* In0.5Al0.375Ga0.125As0.125P0.875–In0.4375Al0.5Ga0.0625P heterointerface on GaP(110): ML-HSE06 + spin-orbit coupling (remark: this method failed a lab check) hole barrier from the first layer into the second 0.23 eV
* Si–Ge0.96875Sn0.03125 heterointerface on GaAs(001): ML-HSE06 + spin-orbit coupling (remark: this method failed a lab check) hole barrier from the first layer into the second -0.69 eV
* Al0.1875Ga0.8125As0.25P0.75–Al0.75Ga0.25As heterointerface on GaAs(001): ML-HSE06 + spin-orbit coupling (remark: this method failed a lab check) hole barrier from the first layer into the second 0.11 eV
* Al0.1875Ga0.8125As0.0625P0.9375–In0.125Ga0.875P heterointerface on Al0.3125Ga0.6875P(001): ML-HSE06 + spin-orbit coupling (remark: this method failed a lab check) hole barrier from the first layer into the second -0.13 eV
* In0.8125Al0.1875As–In0.3125Al0.6875As0.375Sb0.625 heterointerface on InP(001): ML-HSE06 + spin-orbit coupling (remark: this method failed a lab check) hole barrier from the first layer into the second -0.41 eV
* GaAs–In0.5Ga0.5As heterointerface on Al0.9375Ga0.0625As(001): ML-HSE06 + spin-orbit coupling (remark: this method failed a lab check) hole barrier from the first layer into the second -0.17 eV
* In0.125Al0.0625Ga0.8125Sb/In0.5625Al0.4375Sb on Al0.3125Ga0.6875Sb(001): ML-HSE06 + spin-orbit coupling (remark: this method failed a lab check) hole barrier from the first layer into the second 0.04 eV
* In0.5625Ga0.4375P/Al0.3125Ga0.6875As on InP(001): ML-HSE06 + spin-orbit coupling (remark: this method failed a lab check) hole barrier from the first layer into the second -0.28 eV
* Hg0.375Mg0.625Se–AlAs0.5Sb0.5 heterointerface on InP(001): ML-HSE06 + spin-orbit coupling (remark: this method failed a lab check) hole barrier from the first layer into the second -1.04 eV
* In0.75Ga0.25P–Zn0.4375Cd0.5625S0.6875Te0.3125 heterointerface on Al0.9375Ga0.0625P(110): ML-HSE06 + spin-orbit coupling (remark: this method failed a lab check) hole barrier from the first layer into the second 0.08 eV
* In0.4375Ga0.5625P–InP heterointerface on GaP0.25Sb0.75(110): ML-HSE06 + spin-orbit coupling (remark: this method failed a lab check) hole barrier from the first layer into the second 0.20 eV
* In0.4375Ga0.5625Sb–AlAs heterointerface on InP(001): ML-HSE06 + spin-orbit coupling (remark: this method failed a lab check) hole barrier from the first layer into the second 1.44 eV
* GaAs0.3125P0.6875–Al0.3125Ga0.6875P heterointerface on AlAs(110): ML-HSE06 + spin-orbit coupling (remark: this method failed a lab check) hole barrier from the first layer into the second 0.30 eV
* Al0.5Ga0.5As0.5625Sb0.4375–InP heterointerface on Cd0.4375Mg0.5625S(001): ML-HSE06 + spin-orbit coupling (remark: this method failed a lab check) hole barrier from the first layer into the second 0.66 eV
* InP0.625Sb0.375–In0.75Al0.25Sb heterointerface on InP(001): ML-HSE06 + spin-orbit coupling (remark: this method failed a lab check) hole barrier from the first layer into the second -0.58 eV
* GaAs0.125P0.875–AlAs0.5625P0.4375 heterointerface on InAs(110): ML-HSE06 + spin-orbit coupling (remark: this method failed a lab check) hole barrier from the first layer into the second 0.41 eV